Crystal	Space group	Method	Remark	Predicted bandgap energy [eV]
Mg<sub>3</sub>TeIrO<sub>7</sub>	I4mm	ML-DFT-HSE06	-	0.04
Zr5Ge2Te	I4/mcm	ML-DFT-HSE06	-	0.00
Na<sub>6</sub>Si<sub>3</sub>GePd<sub>2</sub>Pb<sub>4</sub>Se<sub>16</sub>	Cc	ML-G0W0 with spin-orbit coupling	-	1.86
CsKCeF8	Pmn21	ML-DFT-HSE06	-	3.35
YHgO<sub>2</sub>	P6<sub>3</sub>/mmc	ML-DFT-HSE06	-	2.24
Sm2PtO4	Cmce	ML-DFT-HSE06	4f levels left out	1.94
Ga<sub>2</sub>LiCsSe<sub>2</sub>F<sub>4</sub>	P1	ML-HSEsol	-	3.88
RaSiO3	R-3m	ML-DD-r²SCANH with spin-orbit coupling	-	5.91
TaAg<sub>3</sub>F<sub>8</sub>	C2/c	ML-DFT-HSE06	-	3.91
Y2ZrGeTe6	Cm	ML-DD-RSH-CAM with spin-orbit coupling	-	0.81
Bi<sub>2</sub>Ga<sub>2</sub>In	P4/mbm	ML-DFT-HSE06	-	0.00
LaYB<sub>2</sub>O<sub>6</sub>	R-3	ML-DFT-HSE06	-	6.74
CdTl<sub>3</sub>NpBrCl<sub>8</sub>	R-3	ML-DFT-HSE06	-	3.09
Y4Te3Se	R-3m	ML-DFT-HSE06	-	0.00
Ag<sub>3</sub>NSeO<sub>3</sub>	R3c	ML-G₀W₀@HSE06 with spin-orbit coupling	-	2.48
MnZnNa<sub>2</sub>F<sub>6</sub>	P2<sub>1</sub>/c	ML-DFT-HSE06	-	4.69
V<sub>3</sub>Hf<sub>2</sub>S<sub>8</sub>	C2/m	ML-DFT-HSE06	-	0.71
Ba2GeO2F2	Cm	ML-DFT-HSE06	-	3.87
NbK<sub>3</sub>S<sub>4</sub>	Pnma	ML-DFT-HSE06	-	3.37
Zn3Sc2Po6	R3	ML-DFT-HSE06	-	1.21
CoPbIO<sub>6</sub>	P312	ML-DFT-HSE06	-	3.19
Rb<sub>2</sub>In<sub>3</sub>Te<sub>5</sub>Ir<sub>3</sub>S<sub>5</sub>	P1	ML-DFT-HSE06	-	1.85
CsNa2Bi	Fm-3m	ML-DFT-HSE06	-	0.75
Sc2Se	C2/m	ML-DFT-HSE06	-	0.00